Estimates for ideal, clean interfaces

Task: estimate the ML-predicted r2SCAN+rVV10 result for Zr(0001) on top of N-terminated Ta$_2$N(11$\bar{2}$1) (remark: this method has passed no lab check, and failed one on pairs that react).
Answer: ideal work of separation 4.31 J/m^2

Task: estimate the ML-predicted r2SCAN+rVV10 result for a CoPt(001) (P4/mmm)/FeSi(100) (P2$_1$3) stack (remark: this method failed a lab check: work of separation).
Answer: ideal work of separation 4.16 J/m^2

Q: What does ML-predicted r2SCAN+rVV10 give for a NdGa$_2$(10$\bar{1}$1) (P6/mmm)/Li$_3$P(10$\bar{1}$0) (P6$_3$/mmc) stack (remark: this method failed a lab check: work of separation)?
A: The ideal work of separation is 1.1 J/m^2.

Q: What does ML-predicted r2SCAN+rVV10 give for Fd-3m MgCu2(110) on Fm-3m Ir(111)?
A: The ideal work of separation is 3.98 J/m^2.

Q: What does ML-predicted r2SCAN+rVV10 give for a Zr(0001) (P6$_3$/mmc)/NbGa$_3$(101) (I4/mmm) stack?
A: The ideal work of separation is 3.51 J/m^2.

Task: estimate the ML-predicted r2SCAN+rVV10 result for a ZrCoBi(100) (F$\bar{4}$3m)/Sr$_2$TiO$_4$(001) (I4/mmm) stack.
Answer: ideal work of separation 1.03 J/m^2

Q: What does ML-predicted r2SCAN+rVV10 give for an Ag(110) (Fm$\bar{3}$m)/Li$_3$Sb(110) (Fm$\bar{3}$m) stack (remark: this method failed a lab check: work of separation)?
A: The ideal work of separation is 1.25 J/m^2.

Task: estimate the ML-predicted r2SCAN+rVV10 result for Cu(001) on top of β-silicon nitride-type Si$_3$N$_4$(10$\bar{1}$0) (remark: this method failed its lab check).
Answer: ideal work of separation 1.96 J/m^2

Q: What does ML-predicted r2SCAN+rVV10 give for a LuS(100) (Fm$\bar{3}$m)/BaSnO$_3$(110) (Pm$\bar{3}$m) stack (remark: this method failed a lab check: work of separation)?
A: The ideal work of separation is 2.72 J/m^2.

Q: What does ML-predicted r2SCAN+rVV10 give for P4/mmm NbRu(101) on R-3m RbPrSe2(0001) (remark: this method failed a lab check: work of separation)?
A: The ideal work of separation is 0.43 J/m^2.

Task: estimate the ML-predicted r2SCAN+rVV10 result for a HoTe(100) (Fm$\bar{3}$m)/Li$_3$P(10$\bar{1}$0) (P6$_3$/mmc) stack (remark: this method failed a lab check: work of separation).
Answer: ideal work of separation 0.65 J/m^2

Task: estimate the ML-predicted r2SCAN+rVV10 result for a KI(100) (Fm$\bar{3}$m)/BaSiF$_6$(10$\bar{1}$0) (R$\bar{3}$m) stack.
Answer: ideal work of separation 0.27 J/m^2

Task: estimate the ML-predicted r2SCAN+rVV10 result for a Sc$_5$Ge$_3$(10$\bar{1}$1) (P6$_3$/mcm)/TiTe$_2$(0001) (P$\bar{3}$m1) stack.
Answer: ideal work of separation 1.29 J/m^2

Task: estimate the ML-predicted r2SCAN+rVV10 result for Fd-3m PrMg2(111) on C2/m TiO(20-1).
Answer: ideal work of separation 1.84 J/m^2

Q: What does ML-predicted r2SCAN+rVV10 give for Pm-3m SmRh(100) on P-421c Pd4S(001)?
A: The ideal work of separation is 4.04 J/m^2.

Q: What does ML-predicted r2SCAN+rVV10 give for CuPd(110) on SnO2-ended BaSnO3(001) (cubic perovskite structure) (remark: this method failed a lab check: a work of adhesion's change between two substrates)?
A: The ideal work of separation is 1.82 J/m^2.